Learned estimates of DFT results for real and hypothetical materials

Calculations on Br₁₈F₁₂Os₃Te (P2₁/c, No. 14) with ML-r²SCAN+rVV10 yield a formation energy from the elements of -1.0 eV atom⁻¹.
Calculations on CoSi₂ (110)/single-layer ZrNCl with ML-r²SCAN+rVV10 with HSE06 band edges (remark: this method failed a lab check) yield an n-type Schottky barrier height of 0.3 eV.
With ML-r2SCAN meta-GGA, we obtain for Ba₃Mn deposited on a-SiO₂ (remark: a learned potential made the glass; this method failed a lab check) a Φm,eff of 2.8 eV.
With ML-r2SCAN meta-GGA, we obtain for Ag₂B₂Po₃Se₆Te₄ (P6₃, No. 173) a formation energy from the elements of -0.1 eV atom⁻¹.
With ML-r2SCAN meta-GGA, we obtain for HO₆OsSr₂ (P1, No. 1) a me* of 4 m0.
With ML-r²SCAN+rVV10, we obtain for the (3 0 1) surface plane of lutetium vanadium oxide (Lu₂VO₂) (I4/mmm, No. 139) a work function of 3.0 eV.
Calculations on the (2 1 0) surface plane of Ru-Ga compound RuGa (Pnma, No. 62) with ML-r²SCAN+rVV10 yield a work function of 4.8 eV.
With ML-r²SCAN+rVV10 with HSE06 band edges, we obtain for BaHfN₂ (001) deposited on Mg₂Ge (110) a valence band lineup (BaHfN₂ measured from Mg₂Ge) of -0.5 eV.